Estimated by a model fitted to DFT

ML-predicted HSE06 hybrid DFT run on baddeleyite-type HfO2, Mo–La defect pair (Mo_Hf–La_Hf) finished: binding energy Eb (Fermi level at the host's own trapped hole's level, energy released on pairing) = -0.06 eV